Machine-learning estimates, not calculations

α-alumina (space group R-3c), complex formed by As on the Al site and Re on the Al site
functional: ML-HSE06
binding energy for As(Al) (q = 0) + Re(Al) (q = 0) ⇌ (As(Al)–Re(Al)) (q = 0) (isolated defects minus complex): 0.69 eV

wurtzite gallium nitride, complex formed by Ba on the Ga site and C on the N site
functional: ML-predicted HSE06
binding energy for Ba(Ga) (q = 0) + C(N) (q = -1) ⇌ (Ba(Ga)–C(N)) (q = -1) (isolated defects minus complex): 0.47 eV

cubic Sc2O3 (space group Ia-3), Ga on Sc's site next to interstitial vanadium (V, which isn't a vacancy)
functional: estimated HSE06
binding energy for Ga(Sc) (q = -2) + vanadium(i) (q = 0) ⇌ (Ga(Sc)–vanadium(i)) (q = -2) (isolated defects minus complex): 1.09 eV

alpha-quartz SiO2 (space group P3221), Te on O's site next to Zr on Si's site
functional: ML-HSE06
binding energy for Te(O) (q = -1) + Zr(Si) (q = -1) ⇌ (Te(O)–Zr(Si)) (q = -2) (isolated defects minus complex): 1.14 eV

quartz-type germanium dioxide, complex formed by S on the O site and the O self-interstitial
functional: ML-estimated HSE06
binding energy for neutral defects (isolated defects minus complex): 1.73 eV

diamond cubic silicon, complex formed by the vacancy and an interstitial Mn atom
functional: surrogate HSE06
binding energy for V(Si) (q = -1) + Mn(i) (q = 0) ⇌ (V(Si)–Mn(i)) (q = -1) (isolated defects minus complex): 2.93 eV

zinc-blende gallium antimonide (space group F-43m), complex formed by Cu on the Ga site and an interstitial Fe atom
functional: ML-HSE06
binding energy for Cu(Ga) (q = -1) + Fe(i) (q = +1) ⇌ (Cu(Ga)–Fe(i)) (q = 0) (isolated defects minus complex): 0.64 eV

Si2N2O (disilicon dinitride oxide) (space group Cmc21), complex formed by Lu on the Si site and an interstitial Cl atom
functional: ML-estimated HSE06
binding energy for EF = Ev + Eg/2 (isolated defects minus complex): 0.37 eV

rhombohedral perovskite lanthanum aluminate, complex formed by Ta on the La site and an interstitial Ni atom
functional: surrogate HSE06
binding energy for Ta(La) (q = +2) + Ni(i) (q = +3) ⇌ (Ta(La)–Ni(i)) (q = +5) (isolated defects minus complex): -0.38 eV

zinc-blende Si0.5Ge0.5 (space group F-43m), complex formed by As on the Si site and S on the Si site, alloy with ordered site occupancy
functional: ML-estimated HSE06
binding energy for EF = Ev + Eg/2 (isolated defects minus complex): 0.02 eV

anatase titanium dioxide, complex formed by As on the Ti site and Ni on the Ti site
functional: estimated HSE06
binding energy for neutral defects (isolated defects minus complex): 2.19 eV

m-hafnium oxide, complex formed by B on the Hf site and C on the O site
functional: ML-estimated HSE06
binding energy for neutral defects (isolated defects minus complex): 4.86 eV

bixbyite indium oxide (space group Ia-3), complex formed by Be on the In site and the O self-interstitial
functional: surrogate HSE06
binding energy for Fermi level at the host's own trapped hole's level (isolated defects minus complex): 0.87 eV

cubic yttrium oxide (space group Ia-3), complex formed by Cl on the O site and Mn on the Y site
functional: ML-HSE06
binding energy for neutral defects (isolated defects minus complex): 3.82 eV

beta-gallium oxide (space group C2/m), complex formed by P on the O site and an interstitial Li atom
functional: ML-predicted HSE06
binding energy for P(O) (q = +5) + Li(i) (q = +1) ⇌ (P(O)–Li(i)) (q = +6) (isolated defects minus complex): -1.44 eV

wurtzite aluminum nitride, complex formed by B on the Al site and Lu on the Al site
functional: ML-estimated HSE06
binding energy for B(Al) (q = 0) + Lu(Al) (q = 0) ⇌ (B(Al)–Lu(Al)) (q = 0) (isolated defects minus complex): 0.31 eV

wurtzite zinc oxide, complex formed by Ge on the Zn site and In on the Zn site
functional: estimated HSE06
binding energy for neutral defects (isolated defects minus complex): 0.07 eV

cubic boron arsenide, complex formed by Lu on the B site and Sc on the B site
functional: ML-estimated HSE06
binding energy for n-type limit, EF = Ec (isolated defects minus complex): 0.08 eV

baddeleyite (zirconia), complex formed by In on the Zr site and W on the Zr site
functional: ML-predicted HSE06
binding energy for In(Zr) (q = -1) + W(Zr) (q = -1) ⇌ (In(Zr)–W(Zr)) (q = -2) (isolated defects minus complex): -0.11 eV

rutile tin dioxide, complex formed by Na on the Sn site and Nb on the Sn site
functional: surrogate HSE06
binding energy for Na(Sn) (q = +1) + Nb(Sn) (q = +1) ⇌ (Na(Sn)–Nb(Sn)) (q = +2) (isolated defects minus complex): 0.36 eV

zinc-blende gallium phosphide, complex formed by Li on the Ga site and an interstitial Cr atom
functional: surrogate HSE06
binding energy for Li(Ga) (q = -1) + Cr(i) (q = +1) ⇌ (Li(Ga)–Cr(i)) (q = 0) (isolated defects minus complex): 1.89 eV

HfSiO4 (space group I41/amd), Ge on Si's site next to a vacancy of Hf
functional: surrogate HSE06
binding energy for p-type limit, EF = Ev (isolated defects minus complex): 0.01 eV

Cu2O (cuprous oxide) (space group Pn-3m), complex formed by C on the Cu site and Fe on the Cu site
functional: ML-HSE06
binding energy for neutral defects (isolated defects minus complex): 0.69 eV

zinc-blende indium phosphide (space group F-43m), complex formed by N on the P site and Sc on the In site
functional: ML-HSE06
binding energy for p-type limit, EF = Ev (isolated defects minus complex): 0.2 eV